crystal & theory & remark & estimated Tauc gap energy ET [eV] \\
\hline
a-Se0.46Te0.31Ge0.23 & ML-r²SCAN with HSE06's shift & a learned potential made the glass; this method failed a lab check & 1.11 \\
a-Al0.55Ta0.36Ge0.09O1.9 & ML-r²SCAN with HSE06's shift & a learned potential made the glass; this method failed a lab check & 4.98 \\
a-Si0.57Mg0.35In0.08O1.61 & ML-r²SCAN with HSE06's shift & a learned potential made the glass; this method failed a lab check & 4.97 \\
a-HfZrSiOx (Hf:Zr:Si = 88:8:4) & ML-r²SCAN with HSE06's shift & a learned potential made the glass; this method failed a lab check & 5.43 \\
amorphous lanthanum calcium oxynitride (La0.81Ca0.19O1.022N0.255) & ML-r²SCAN with HSE06's shift & a learned potential made the glass; this method failed a lab check & 2.94 \\
amorphous Ta47Nb29La24 oxide & ML-r²SCAN with HSE06's shift & a learned potential made the glass; this method failed a lab check & 4.54 \\
a-La0.72Ti0.24Si0.04O1.64 & ML-r²SCAN with HSE06's shift & a learned potential made the glass; this method failed a lab check & 4.71 \\
a-Zr0.7Hf0.21Nb0.09O2.04 & ML-r²SCAN with HSE06's shift & a learned potential made the glass; this method failed a lab check & 4.61 \\
amorphous silicon magnesium oxynitride (Si0.84Mg0.16O1.408N0.288) & ML-r²SCAN with HSE06's shift & a learned potential made the glass; this method failed a lab check & 5.91 \\
a-Ge0.74Lu0.26O1.87 & ML-r²SCAN with HSE06's shift & a learned potential made the glass; this method failed a lab check & 4.42 \\
amorphous W93Si7 oxide & ML-r²SCAN with HSE06's shift & a learned potential made the glass; this method failed a lab check & 3.96 \\
amorphous yttrium hafnium oxynitride (Y0.58Hf0.42O1.08N0.42) & ML-r²SCAN with HSE06's shift & a learned potential made the glass; this method failed a lab check & 3.64 \\
a-Te0.66Se0.25Sb0.09 & ML-r²SCAN with HSE06's shift & a learned potential made the glass; this method failed a lab check & 0.58 \\
a-Hf0.6Ga0.4O1.8 & ML-r²SCAN with HSE06's shift & a learned potential made the glass; this method failed a lab check & 5.08 \\
amorphous hafnium yttrium aluminum oxynitride (Hf0.69Y0.22Al0.09O1.274N0.381) & ML-r²SCAN with HSE06's shift & a learned potential made the glass; this method failed a lab check & 3.89 \\
a-Zn0.4W0.22Si0.22Sn0.16O1.82 & ML-r²SCAN with HSE06's shift & a learned potential made the glass; this method failed a lab check & 4.10 \\
a-Ti0.84Bi0.16Ox & ML-r²SCAN with HSE06's shift & a learned potential made the glass; this method failed a lab check & 3.78 \\
a-Zr0.65Pb0.35O1.65 & ML-r²SCAN with HSE06's shift & a learned potential made the glass; this method failed a lab check & 3.52 \\
amorphous Se43Al43W14 oxide & ML-r²SCAN with HSE06's shift & a learned potential made the glass; this method failed a lab check & 4.51 \\
Sn-Sb amorphous alloy (30 at.% Sb, balance Sn) & ML-r²SCAN with HSE06's shift & a learned potential made the glass; this method failed a lab check & 0.31 \\
a-Ta0.69P0.2Hf0.11O2.45 & ML-r²SCAN with HSE06's shift & a learned potential made the glass; this method failed a lab check & 4.79 \\
amorphous silicon strontium oxynitride (Si0.89Sr0.11O0.598N0.861) & ML-r²SCAN with HSE06's shift & a learned potential made the glass; this method failed a lab check & 4.89 \\
a-Te0.83Mg0.14As0.03 & ML-r²SCAN with HSE06's shift & a learned potential made the glass; this method failed a lab check & 0.73 \\
a-Si0.84Al0.1Ta0.06Ox & ML-r²SCAN with HSE06's shift & a learned potential made the glass; this method failed a lab check & 5.87 \\